Predictions of a model fitted to DFT for real and hypothetical materials (not simulated directly).

[ML-r2SCAN with HSE06 band edges] Gd on 6H-SiC(000-1) (remark: this method failed a lab check; 4f levels left out): Φ_Bn = 2.05 eV
[ML-r2SCAN with HSE06 band edges] Ru2Si/InAlP2(110) interface (remark: this method failed a lab check): Φ_Bn = 0.95 eV
[ML-r2SCAN with HSE06 band edges] Y3Au2/N-terminated diamond(110) interface (remark: this method failed a lab check): Φ_Bn = 2.59 eV
[ML-r2SCAN with HSE06 band edges] W/GaN(0001) interface (remark: this method failed a lab check): Φ_Bn = 0.72 eV
[ML-r2SCAN with HSE06 band edges] HfIr3/SiGe(110) interface (remark: this method failed a lab check): Φ_Bn = 0.69 eV
[ML-r2SCAN with HSE06 band edges] VSi2/InGaAs2(110) interface (remark: this method failed a lab check): Φ_Bn = -0.12 eV
[ML-r2SCAN with HSE06 band edges] Ta2Co/GaP(110) interface (remark: this method failed a lab check): Φ_Bn = 1.16 eV
[ML-r2SCAN with HSE06 band edges] Ni/Ge(111) interface (remark: this method failed a lab check): Φ_Bn = 0.64 eV
[ML-r2SCAN with HSE06 band edges] PdH/ZnO(0001) interface (remark: this method failed a lab check): Φ_Bn = 0.60 eV
[ML-r2SCAN with HSE06 band edges] TaNi2Ga/c-BN(001) interface (remark: this method failed a lab check): Φ_Bn = 3.07 eV
[ML-r2SCAN with HSE06 band edges] MgPd/SiGe(001) interface (remark: this method failed a lab check): Φ_Bn = 0.65 eV
[ML-r2SCAN with HSE06 band edges] LaPt2 on InP(110) (remark: this method failed a lab check): Φ_Bn = 0.25 eV